Within an ML model of a dielectric-dependent hybrid + SOC, β-In<sub>0.5</sub>Al<sub>1.5</sub>O<sub>3</sub>/β-Ga<sub>2</sub>O<sub>3</sub> grown on β-Al<sub>1.25</sub>In<sub>0.25</sub>Ga<sub>0.5</sub>O<sub>3</sub>(−201) (remark: this method failed a lab check) is found to have a hole barrier from the first layer into the second of 0.0 eV.
Pb<sub>0.5</sub>Sr<sub>0.5</sub>SnO<sub>3</sub>/CaHfO<sub>3</sub> grown on SrTiO<sub>3</sub>(001) was studied in an ML model of a dielectric-dependent hybrid + SOC (remark: this method failed a lab check), where its electron barrier from the first layer into the second equals 2.4 eV.
glassy germanium-selenium-sulfur (42 at.% Ge, 7 at.% Se and 51 at.% S) was studied in ML-r2SCAN with HSE06's shift (remark: a learned potential made the glass; this method failed a lab check), where its estimated Tauc gap equals 1.6 eV.
GaTi<sub>2</sub>TaO<sub>8</sub>(010) in #7 was studied in ML-DFT-r2SCAN, where its ionization potential equals 7.8 eV.